Per our discussion, SrZn(GeO3)2 has an ML-estimated refractive index of 1.91.